MnPtGa4 (Cmcm, #63) by ML-r2SCAN => cohesive energy 3.69 eV atom⁻¹
Pa2Cd4I5Cl5 (P2/m, #10) by ML-r2SCAN+rVV10 => cohesive energy 3.19 eV atom⁻¹